Approximate values from a learned model for known or invented materials (not calculations).

We ran ML-r²SCAN+rVV10 with HSE06 band edges on Sn(100) on Na2O(110) (antifluorite structure) and found that its Schottky barrier to the conduction band is 0.52 eV.